{"formula": "CaMg₂Sb₂(0001)/cubic C(111), fit 2", "xc": "ML-r²SCAN+rVV10 with HSE06 band edges", "Ev(CaMg₂Sb₂) - Ev(C) [eV]": 0.79}
{"formula": "BaO₂H₂(001)/Tm₂O₂S(0001)", "xc": "ML-r²SCAN+rVV10 with HSE06 band edges", "remark": "4f levels left out", "Ev(BaO₂H₂) - Ev(Tm₂O₂S) [eV]": -1.62}
{"formula": "trigonal La₂O₃(0001)/TlI(010)", "xc": "ML-r²SCAN+rVV10 with HSE06 band edges", "Ev(La₂O₃) - Ev(TlI) [eV]": -1.24}
{"formula": "MgF₂(101)/RbLuO₂(0001)", "xc": "ML-r²SCAN+rVV10 with HSE06 band edges", "Ev(MgF₂) - Ev(RbLuO₂) [eV]": -7.07}
{"formula": "ZnGeP₂(101)/rhombohedral Al₂O₃(0001)", "xc": "ML-r²SCAN+rVV10 with HSE06 band edges", "Ev(ZnGeP₂) - Ev(Al₂O₃) [eV]": 2.63}
{"formula": "Fd-3m Si(111) on P4/nmm SrHI(001)", "xc": "ML-r²SCAN+rVV10 with HSE06 band edges", "Ev(Si) - Ev(SrHI) [eV]": 1.74}
{"formula": "As₂Te₃(001)/Cu₂SiS₃(010)", "xc": "ML-r²SCAN+rVV10 with HSE06 band edges", "Ev(As₂Te₃) - Ev(Cu₂SiS₃) [eV]": 0.47}
{"formula": "Pnnm FeAs2(010) on P-4m2 AlInP2(100) [zincblende (110)]", "xc": "ML-r²SCAN+rVV10 with HSE06 band edges", "Ev(FeAs₂) - Ev(AlInP₂) [eV]": 0.04}
{"formula": "ZnPdF₆(0001)/NaInSe₂(101̄4)", "xc": "ML-r²SCAN+rVV10 with HSE06 band edges", "Ev(ZnPdF₆) - Ev(NaInSe₂) [eV]": -3.03}
{"formula": "P-3m1 MgI2(0001) on Fm-3m TmN(100)", "xc": "ML-r²SCAN+rVV10 with HSE06 band edges", "remark": "4f levels left out", "Ev(MgI₂) - Ev(TmN) [eV]": -3.11}
{"formula": "I-42m Cu2CdGeTe4(001) on Fm-3m GeTe(100), fit 2", "xc": "ML-r²SCAN+rVV10 with HSE06 band edges", "Ev(Cu₂CdGeTe₄) - Ev(GeTe) [eV]": -0.30}
{"formula": "Fm-3m Na2S(111) on P21/c Ca3WO6(001)", "xc": "ML-r²SCAN+rVV10 with HSE06 band edges", "Ev(Na₂S) - Ev(Ca₃WO₆) [eV]": 1.11}